These notes report only estimates from a machine-learned model of what the named methods would give, not calculations or measurements. Some random noise has been added.

Result for Ca on the Si sublattice paired with Ni occupying one Si site at nearest-neighbour distance in silicon, estimated HSE06 level, pair binding strength (energy by which the neutral pair lies below its separate neutral constituents): 1.75 eV.
Method: estimated HSE06; property: vacancy-dopant cluster binding energy (amount by which the neutral cluster lies below all its isolated neutral parts); structure: the vacancy-centred SnCV cluster in germanium; value: 0.7 eV.
Based on estimated HSE06, the neutral-interstitial binding energy for silicon containing Ta at an interstitial site attached to a monovacancy with one Be substituted in its first shell is estimated at about 3.43 eV.
Result for Co substituting for Ge directly beside Al at an interstitial site in SiGe, ordered as zinc blende (the real alloy is random) (remark: all defects neutral), estimated HSE06 level, pair binding energy: 2.7 eV.
Using estimated HSE06, we find that the association energy (energy released on pairing, with all species neutral) for the first-neighbour pair formed by the Al_i defect and one Ni atom in place of a host Ge atom in Ge is about 2.8 eV.
Note that the estimated HSE06 total vacancy-dopant binding energy for a vacant site bordered by one In and two Sn in substitutional positions in Si (remark: all defects neutral) is 3.3 eV.
The interstitial binding energy (relative to the existing neutral cluster and a distant neutral interstitial, positive if bound) for an extra Mo atom between lattice sites bound to a single Al3V defect in silicon, according to estimated HSE06, is about 2.5 eV.
According to estimated HSE06, the binding energy (drop in energy from two distant neutral defects to one neutral pair) for the Y_Ge substitutional defect next to the N_i defect in Ge (Fd-3m) equals 2.2 eV.
The value we adopt for the estimated HSE06 association energy (energy released on pairing, with all species neutral) of Y occupying one Ge site and Au at a site normally held by Ge in adjacent positions in the SiGe, ordered as zinc blende (the real alloy is random) lattice is 1.2 eV.
